Estimates, from a fitted model

ML-estimated band gap [eV]
Ba0.6Sr0.4Si2: 1.21
PbCrTaO6: 1.97
TeSbBr: 1.35
Mg4DyB3O10: 6.45
FeTa2Pb5S11: 1.12
RbAsSe6: 1.79
HoAgSe2: 1.80
CsFeAs2O7 [C2, no. 5]: 2.49
Cs5Eu3PdBr6Cl9: 2.21
MgGeMo3O12: 3.48
Ba6Nd2Nb5In3O26: 3.66
SiHo2S5: 2.70
Ag2HgSn0.88Si0.12S4: 1.52
Ag2Se0.4Te0.6: 0.10
Fe0.1615HfCu0.0085Se2: 0.64
YNb6Ag4Se2O14: 1.71
CsBiP2Se6: 1.62
AlBiTeBr4: 1.80
NdAgS2: 2.15
CsK2As: 0.90
PtF3 [R-3, no. 148]: 1.44
V2Ag2N2Cl4O19: 2.62
Eu3Sb(PO4)3: 2.71
K2CeP1.97As0.03O8: 2.48